Rough figures, taken from calculations and perturbed at random

According to approximate HSE06, a defect pair of C replacing O and Li at an interstitial site (C_{O}–Li_{i}) in baddeleyite-type HfO2 has a charge-state transition level (0/+1) referenced to the VBM of 2.61 eV.